Crystal  Space group  System  Theory  Surface energy [J/m2]
K₂CuVSe₄ (potassium copper vanadium selenide)  C2  (201) slab  ML-r²SCAN+rVV10  0.26